# Estimates from a network trained on simulations

Crystal	Space group	Method	Electronic contribution to the dielectric constant
NaBrF6	P21	ML-HSE06	2.2